ML estimates (not first-principles results)

Calculations on Cs2Cd7SnTe8S2 [C2, No. 5] with ML-HSE06 with spin-orbit coupling yield a predicted band-gap energy of 1.41 eV.

With ML-r2SCAN+rVV10, we obtain for ordered Ba0.5Ca0.5Se [R-3m, No. 166] an electron effective mass m* of 0.42 m0.